Predictions of a model fitted to DFT for real and hypothetical materials (not simulated directly).

According to ML-r2SCAN meta-GGA, Mg5Pd6Fe (Immm) has a plasma energy ħω_p of 4.53 eV.